# Values estimated by a neural network (not first-principles results)

Task: estimate the ML-r²SCAN with HSE06 band edges result for the Pb self-interstitial (Pb_i) in Al4PbO7 (#31) (in the growth that favours it most) (remark: further charges may be stable).
Answer: formation energy with Fermi level in mid gap 1.9 eV

Q: What does ML-r2SCAN give for C in Ir at 850 K?
A: The free energy of segregation to grain boundaries is -1.2 eV.